At the ML-r2SCAN+rVV10 with HSE06 band edges level, BiFeO₃(11-20) [R3c] with a NbSe₂(0001) [P6₃/mmc] overlayer (remark: this method failed a lab check) shows an n-type Schottky barrier height of 1.68 eV.

According to ML-r2SCAN with HSE06's shift, amorphous boron lithium oxide (Li/(B+Li) = 0.16) (remark: a learned potential made the glass; this method failed a lab check) has an estimated E_Tauc of 7.71 eV.